Rough figures, taken from calculations and perturbed at random

1. 4H-SiC (space group P63mc), Al on Si's site next to a vacancy of C: approximate HSE06 (-1/0) CTL below the CBM 0.56 eV
2. β-gallium oxide, N_{O}–Va_{O} complex: approximate HSE06 (+2/+3) CTL below the CBM 3.57 eV